Estimates for ideal, clean interfaces

Within estimated r2SCAN+rVV10, cubic RhSi(110)/tetragonal BaSrTi2O6(100) [perovskite (110)] (remark: this method failed a lab check: work of separation) is found to have a work of interfacial separation of 1.43 J/m^2.
hexagonal MoC(10-10)/rock-salt NbN(100) was studied in estimated r2SCAN+rVV10, where its work of interfacial separation equals 3.98 J/m^2.
P63/mmc Ru(0001) on Fm-3m Ir(111) was studied in estimated r2SCAN+rVV10, where its work of interfacial separation equals 6.3 J/m^2.
Within estimated r2SCAN+rVV10, Im-3m Na(110) on Fd-3m Si(100) (remark: this method failed a lab check: work of separation) is found to have a work of interfacial separation of 1.5 J/m^2.
orthorhombic TiSi(110)/chalcopyrite AgInTe2(110) was studied in estimated r2SCAN+rVV10 (remark: this method failed a lab check: work of separation), where its work of interfacial separation equals 1.19 J/m^2.
Within estimated r2SCAN+rVV10, hexagonal NdGa2(10-12)/tetragonal Mo2N(001) is found to have a work of interfacial separation of 2.72 J/m^2.
Within estimated r2SCAN+rVV10, Pt(001) deposited on MoN(0001) (remark: this method has passed no lab check, and failed one on pairs that react) is found to have a work of separation (WoS) of 3.16 J/m^2.
Within estimated r2SCAN+rVV10, MgCu2-type YNi2(111)/NaCl-type ThP(100) is found to have a work of interfacial separation of 2.27 J/m^2.
Nb(110) on Ti-ended Ti3AlC2(0001) (312 MAX structure) was studied in estimated r2SCAN+rVV10 (remark: this method has passed no lab check, and failed one on pairs that react), where its work of separation (WoS) equals 4.43 J/m^2.
Pd(001) on LaScO3(010) (orthorhombic perovskite structure) was studied in estimated r2SCAN+rVV10 (remark: this method failed a lab check: a work of adhesion's change between two substrates), where its work of separation (WoS) equals 1.52 J/m^2.
Within estimated r2SCAN+rVV10, face-centered cubic Al(100)/cubic Ge(110) (remark: this method failed a lab check: work of separation) is found to have a work of interfacial separation of 1.83 J/m^2.
Fm-3m AgBr(100) on Fdd2 PtF4(100) was studied in estimated r2SCAN+rVV10, where its work of interfacial separation equals 0.86 J/m^2.
Within estimated r2SCAN+rVV10, tetragonal Ti5Te4(110)/tetragonal LaOCl(001) (remark: this method failed a lab check: work of separation) is found to have a work of interfacial separation of 0.28 J/m^2.
cubic TiC(100)/cubic TiNiSn(110) was studied in estimated r2SCAN+rVV10 (remark: this method failed a lab check: work of separation), where its work of interfacial separation equals 2.55 J/m^2.
tetragonal Hf3Si2(110)/cubic TiIr3(111) was studied in estimated r2SCAN+rVV10, where its work of interfacial separation equals 5.17 J/m^2.
Within estimated r2SCAN+rVV10, P21/c MoO2(100) on I4/mcm W5Si3(101) is found to have a work of interfacial separation of 2.41 J/m^2.
Within estimated r2SCAN+rVV10, Al(001) deposited on graphite-structured C(0001) (remark: this method failed its lab check) is found to have a work of separation (WoS) of 0.33 J/m^2.
orthorhombic LaRh(010)/orthorhombic Y3Ge5(011) was studied in estimated r2SCAN+rVV10, where its work of interfacial separation equals 2.23 J/m^2.
Within estimated r2SCAN+rVV10, Fe2P-type Pd2Si(10-10)/trigonal HfS2(0001) (remark: this method failed a lab check: work of separation) is found to have a work of interfacial separation of 0.83 J/m^2.
Within estimated r2SCAN+rVV10, tetragonal TiAl3(001)/monoclinic HgCdO2(11-1) (remark: this method failed a lab check: work of separation) is found to have a work of interfacial separation of 3.44 J/m^2.
full-Heusler Co2FeAl(111)/trigonal CaZn2P2(0001) was studied in estimated r2SCAN+rVV10 (remark: this method failed a lab check: work of separation), where its work of interfacial separation equals 3.03 J/m^2.
Within estimated r2SCAN+rVV10, Os(0001) on ZrO2(110) (polar orthorhombic hafnia structure) (remark: this method failed a lab check: a work of adhesion's change between two substrates) is found to have a work of separation (WoS) of 1.97 J/m^2.
Within estimated r2SCAN+rVV10, rhombohedral Bi(0001)/trigonal CaMg2Sb2(0001) (remark: this method failed a lab check: work of separation) is found to have a work of interfacial separation of 0.57 J/m^2.
Within estimated r2SCAN+rVV10, P63/mmc MoSe2(0001) on P63/mmc Na3P(10-10) is found to have a work of interfacial separation of 0.37 J/m^2.
Within estimated r2SCAN+rVV10, orthorhombic HfSi(001)/orthorhombic InBr(010) (remark: this method failed a lab check: work of separation) is found to have a work of interfacial separation of 1.01 J/m^2.
Within estimated r2SCAN+rVV10, face-centered cubic Pd(111)/tetragonal YSi2(001) is found to have a work of interfacial separation of 4 J/m^2.
Within estimated r2SCAN+rVV10, 1T-PtTe2(0001)/cubic LaB6(111) is found to have a work of interfacial separation of 0.66 J/m^2.
Within estimated r2SCAN+rVV10, sodalite-type Ca4Al6O13(100)/cubic PbSe(100) is found to have a work of interfacial separation of 0.72 J/m^2.
Within estimated r2SCAN+rVV10, body-centered cubic W(100)/orthorhombic CaH2(100) (remark: this method failed a lab check: work of separation) is found to have a work of interfacial separation of 2.41 J/m^2.
Hf(0001) deposited on MgGa2O4(001) was studied in estimated r2SCAN+rVV10 (remark: this method failed a lab check: a work of adhesion's change between two substrates), where its work of separation (WoS) equals 2.28 J/m^2.
Within estimated r2SCAN+rVV10, cubic V3Sn(100)/cubic ScAl3(100) is found to have a work of interfacial separation of 3.29 J/m^2.
Within estimated r2SCAN+rVV10, P6422 TaSi2(0001) on Fm-3m Rb2O(111) (remark: this method failed a lab check: work of separation) is found to have a work of interfacial separation of 0.6 J/m^2.